formula	space group	method	figure of merit ρλ along the optimal transport axis [×10⁻¹⁶ Ω m²]
CoLu<sub>4</sub>Nb<sub>5</sub>Y<sub>8</sub>Zr	P4/mmm	ML-DFT (r2SCAN)	16.4
Cu3IrAs4	P2/m	ML-DFT (r2SCAN)	12.0
HfIn<sub>2</sub>N<sub>2</sub>Ti<sub>3</sub>	P3m1	ML-DFT (r2SCAN)	16.5
Mg<sub>4</sub>Nb<sub>2</sub>Sm<sub>3</sub>	C2/m	ML-DFT (r2SCAN)	17.3
In<sub>3</sub>La<sub>3</sub>Li<sub>2</sub>Rh	P-62m	ML-DFT (r2SCAN)	17.6
Ag<sub>2</sub>AlBa<sub>3</sub>In<sub>3</sub>Pd<sub>6</sub>	R3	ML-DFT (r2SCAN)	19.3
Ni<sub>2</sub>Pd<sub>7</sub>Pr<sub>2</sub>Yb<sub>2</sub>	R-3m	ML-r²SCAN+rVV10	20.5
Hf5NiCo2	Pbam	ML-DFT (r2SCAN)	17.1
AgCa<sub>2</sub>Ge<sub>2</sub>NiRu<sub>3</sub>	P4/mmm	ML-DFT (r2SCAN)	14.8
CrNiRh<sub>3</sub>	P-1	ML-DFT (r2SCAN)	8.7
AsPd<sub>2</sub>SnTi<sub>4</sub>	Pm	ML-DFT (r2SCAN)	17.4
Ta3PtC	Cmcm	ML-DFT (r2SCAN)	10.5